Estimated by a model fitted to DFT

zincite (zinc(II) oxide), S substituting for O paired with a Ni interstitial defect (S_O–Ni_i) by estimated HSE06 -> binding energy (p-type limit, EF = Ev, energy released on pairing) 0.02 eV
2H-WS2 (space group P63/mmc), Zn on W's site next to interstitial Mn by surrogate HSE06 -> binding energy (n-type limit, EF = Ec, energy released on pairing) 2.01 eV
diamond cubic silicon, substitutional As paired with substitutional B (As_Si–B_Si) by estimated HSE06 -> binding energy (neutral defects, energy released on pairing) 1.51 eV
2H-molybdenum(IV) sulfide, Be substituting for Mo paired with O substituting for S (Be_Mo–O_S) by surrogate HSE06 -> binding energy (n-type limit, EF = Ec, energy released on pairing) 0.21 eV